Estimates, from a fitted model

Columns: ML-estimated energy gap [eV]; ML-estimated maximum zone-centre phonon frequency [cm^-1]; ML-estimated static dielectric constant ε(0)
NaZn2BBr2O3, 5.9 1291 4.92
Ti0.25Pt0.75Se2, 0.58 265 25.6
BrC3FO2, 2.9 2075 3.84
FeSeBr, 1.4 299 9.0
Zn0.7S0.57Ga0.3P0.43, 2.5 395 9.9
Rb2Pb(SeO3)2, 3.9 767 12.2
DyGa3S6, 2.8 403 13.0
In3GaSb4, 0.25 205 16.7
NaCo3P2S10, 1.7 573 9.0
Cs2Be0.3Mg0.7Sn3Se8, 2.0 416 9.9
PrSc3Lu4O12, 5.7 696 23.4
CsCdI3, 3.3 154 8.6
TiNO (Pmmn), 1.6 842 30.3
CuCrSe4, 0.52 294 16.7
RbDySe2 (R-3m), 3.1 177 10.8
Li3MgMoO4F3, 4.2 876 8.7
Sn0.72Ge0.28O2, 3.9 828 13.2
HfSi3Se8, 1.6 500 10.0
Mo0.96Ti0.04Se2, 1.4 363 14.2
Ba2V1.84ZnCr0.16O8, 2.5 946 11.2
InSb0.98Bi0.02, 0.17 179 17.3
NaZn2BI2O3, 5.2 1262 5.5
La4Cl2O5, 5.4 523 15.9
Cd4Ge0.1Sn0.9S6Co0.005, 2.2 353 11.1